Surrogate-model predictions

We ran surrogate r²SCAN+rVV10 on Fd-3m YIr2(110) on P63/mmc Cd(10-10) and found that its work of separation is 3 J m-2. We ran surrogate r²SCAN+rVV10 on body-centered cubic W(110) on tetragonal SrS2(112) (remark: this method failed a lab check: work of separation) and found that its work of separation is 2.9 J m-2. When cubic ZrC(100) on cubic HoTe(100) is calculated with surrogate r²SCAN+rVV10, the work of separation is 1.2 J m-2. When hexagonal Nb2AlC(0001) on orthorhombic Fe3Al2Si4(001) is calculated with surrogate r²SCAN+rVV10, the work of separation is 4.6 J m-2.